# Estimates from a network trained on simulations for known or invented materials (not first-principles results)

hexagonal Lu5Si3 (P6_3/mcm) by ML-DFT (r2SCAN) → plasmonic figure of merit −ε′/ε″ at 633 nm 0.00